ML-HSE06 predicts that C on N's site in AlN (P42/mnm) (remark: further charges may be stable) has a (0/1-) charge transition level above the VBM of 1.86 eV.

ML-DD-RSH-CAM gives an interstitial H atom (H_i) in Ca4Nb2O9 (No. 14) (remark: further charges may be stable) a (0/1-) charge transition level above the VBM of 5.61 eV.